tetragonal Ti2Ir9Ga (P4/mmm, #123); ML-r2SCAN; elastic constant (C13): 230 GPa
monoclinic Sr3Ge2Sb4 (P2_1/c, #14); ML-r2SCAN; elastic constant (C13): 21 GPa
Sr4Sc12Zn4Au15Se5 (P4/mmm); ML-r2SCAN; elastic constant (C13): 57 GPa
hexagonal Y3NiIn2Sn3 (P-62m, #189); ML-r2SCAN; elastic constant (C13): 50 GPa
tetragonal Ag2Bi16Ir3Pt3 (I4mm, #107); ML-r2SCAN+rVV10; elastic constant (C13): 64 GPa
Mg2Fe (I4/mcm); ML-r2SCAN; elastic constant (C13): 26 GPa
monoclinic NH4Be(HCO2)Cl2 (C2/c, #15); ML-r2SCAN+U+rVV10; elastic constant (C13): 13 GPa
CaNi2P2 (P4/nmm); ML-r2SCAN; elastic constant (C13): 98 GPa
hexagonal Pd2Mg2CuP3 (P6_3/mmc, #194); ML-r2SCAN; elastic constant (C13): 67 GPa
orthorhombic Li7Sn3C2 (Cmmm, #65); ML-r2SCAN; elastic constant (C13): 17 GPa
monoclinic La6Ge2N (P2_1/c, #14); ML-r2SCAN; elastic constant (C13): 29 GPa
monoclinic SnVS3 (P2_1/m, #11); ML-r2SCAN+rVV10; elastic constant (C13): 22 GPa
La5Sn11 (Immm); ML-r2SCAN; elastic constant (C13): 38 GPa
TiZr3Si4 (Pm); ML-r2SCAN; elastic constant (C13): 85 GPa
tetragonal La4Bi4O3S8F (I-42m, #121); ML-r2SCAN+rVV10; elastic constant (C13): 40 GPa
AgNbS3 (P21/m); ML-r2SCAN+rVV10; elastic constant (C13): 33 GPa
orthorhombic Ba5Pt2Au2 (Cmce, #64); ML-r2SCAN; elastic constant (C13): 23 GPa
tetragonal Sr3Al8B3Rh4 (P4_2/mmc, #131); ML-r2SCAN; elastic constant (C13): 56 GPa
hexagonal Ca6RhGa2 (P-62m, #189); ML-r2SCAN; elastic constant (C13): 25 GPa
orthorhombic Ni8Te7AsPt28 (Fmm2, #42); ML-r2SCAN; elastic constant (C13): 115 GPa
orthorhombic YCuZnPt2 (Amm2, #38); ML-r2SCAN; elastic constant (C13): 113 GPa
orthorhombic La2(ZrN2)3 (C222, #21); ML-r2SCAN; elastic constant (C13): 99 GPa
orthorhombic Y4Cr8Ni3B7 (Immm, #71); ML-r2SCAN; elastic constant (C13): 67 GPa
orthorhombic MnCo5Al6 (Cmmm, #65); ML-r2SCAN; elastic constant (C13): 112 GPa
hexagonal Sc6AuZn2 (P-62m, #189); ML-r2SCAN; elastic constant (C13): 57 GPa
monoclinic Mg4MnS5 (Cm, #8); ML-r2SCAN; elastic constant (C13): 46 GPa
trigonal Ba4Y2Ca3 (P3m1, #156); ML-r2SCAN; elastic constant (C13): 4 GPa
triclinic NaLiSiO3 (P1, #1); ML-r2SCAN; elastic constant (C13): 42 GPa
orthorhombic LuCrPd5Au2 (Pnma, #62); ML-r2SCAN; elastic constant (C13): 121 GPa
monoclinic LaCu3P2 (C2/m, #12); ML-r2SCAN+rVV10; elastic constant (C13): 67 GPa
beta-NaHSO4; ML-r2SCAN; elastic constant (C13): 18 GPa
orthorhombic Cu5Zn6 (Immm, #71); ML-r2SCAN; elastic constant (C13): 88 GPa